ML-r2SCAN+U predicts that NiTiTaO6 (P42nm) has a first-order pressure coefficient of the electronic gap of 23 meV/GPa.
ML-r²SCAN gives Cs2GeF4 (#11) a first-order pressure coefficient of the electronic gap of -10 meV/GPa.
ML-r²SCAN gives Cu2CoIn2S5 (Cm) a first-order pressure coefficient of the electronic gap of 7 meV/GPa.
ML-r2SCAN+rVV10 predicts that Sr2SnSe2S2 (#11) has a first-order pressure coefficient of the electronic gap of -22 meV/GPa.
ML-r²SCAN gives RbRa2BiO5 (Immm) a first-order pressure coefficient of the electronic gap of 48 meV/GPa.
ML-r²SCAN gives Ca4V2Sb2Mo2O19 (#2) a first-order pressure coefficient of the electronic gap of -7 meV/GPa.
ML-r²SCAN predicts that Ba9Sc8B8As12N10 (#3) has a first-order pressure coefficient of the electronic gap of -12 meV/GPa.
ML-r2SCAN+rVV10 gives TlHgCl3 (#62) a first-order pressure coefficient of the electronic gap of -170 meV/GPa.
ML-r²SCAN predicts that Ba6Al7O16F (I-42d) has a first-order pressure coefficient of the electronic gap of 38 meV/GPa.
ML-r²SCAN predicts that GdSn2O4 (#15) has a first-order pressure coefficient of the electronic gap of -33 meV/GPa.
ML-r2SCAN+U predicts that Mg3CoNi2GeO8 (#62) has a first-order pressure coefficient of the electronic gap of 16 meV/GPa.
ML-r2SCAN+U predicts that Rb3Ni2O4 (#11) has a first-order pressure coefficient of the electronic gap of -9 meV/GPa.
ML-r2SCAN+rVV10 predicts that Si9H7BrAsN3S2 (#2) has a first-order pressure coefficient of the electronic gap of -103 meV/GPa.
ML-r²SCAN predicts that CuZnGaS3 (#8) has a first-order pressure coefficient of the electronic gap of 61 meV/GPa.
ML-r²SCAN predicts that Zn4P6N12S (#217) has a first-order pressure coefficient of the electronic gap of 45 meV/GPa.
ML-r2SCAN+U predicts that Ra2SrMoO6 (#148) has a first-order pressure coefficient of the electronic gap of 12 meV/GPa.
ML-r2SCAN+rVV10 predicts that O11H14Ag2I3NS2 (P-1) has a first-order pressure coefficient of the electronic gap of -17 meV/GPa.
ML-r²SCAN predicts that Ca4PdO6 (#149) has a first-order pressure coefficient of the electronic gap of 9 meV/GPa.
ML-r²SCAN predicts that La2InAlO6 (#14) has a first-order pressure coefficient of the electronic gap of 50 meV/GPa.
ML-r²SCAN gives BaCaGaGeN (P21/m) a first-order pressure coefficient of the electronic gap of -4 meV/GPa.
ML-r2SCAN+U gives NaCoRhF6 (#149) a first-order pressure coefficient of the electronic gap of -7 meV/GPa.
ML-r2SCAN+rVV10 gives C15H15MnN5O4 (#2) a first-order pressure coefficient of the electronic gap of -112 meV/GPa.
ML-r2SCAN+rVV10 predicts that Sr2MgSbAs (#36) has a first-order pressure coefficient of the electronic gap of -30 meV/GPa.
ML-r²SCAN predicts that TiNb2MoO10 (P21) has a first-order pressure coefficient of the electronic gap of 2 meV/GPa.
ML-r2SCAN+rVV10 predicts that AgHgCl3 (#145) has a first-order pressure coefficient of the electronic gap of -89 meV/GPa.
ML-r2SCAN+rVV10 predicts that C12H12I4CdN2 (P-1) has a first-order pressure coefficient of the electronic gap of -36 meV/GPa.
ML-r²SCAN gives NaCuSb2Se2 (#29) a first-order pressure coefficient of the electronic gap of -32 meV/GPa.
ML-r2SCAN+U predicts that CdSnWO6 (#139) has a first-order pressure coefficient of the electronic gap of 16 meV/GPa.
ML-r2SCAN+rVV10 predicts that K6MnTe4 (P63mc) has a first-order pressure coefficient of the electronic gap of 33 meV/GPa.
ML-r²SCAN gives KNaNdSbO5 (#129) (remark: 4f levels left out) a first-order pressure coefficient of the electronic gap of 41 meV/GPa.
ML-r2SCAN+rVV10 gives C12H12Cl4CuO2 (#2) a first-order pressure coefficient of the electronic gap of -24 meV/GPa.
ML-r²SCAN gives Li2TeSeO7 (#2) a first-order pressure coefficient of the electronic gap of 53 meV/GPa.